- Tb(OH)2F (P21/m): ML-r²SCAN splitting of the top two valence bands 0.224 eV
- Sr3O2S (P-3m1): ML-r2SCAN+rVV10 shifted to the HSE06 gap optical absorption edge at 10 μm⁻¹ (direct transitions only) 4.62 eV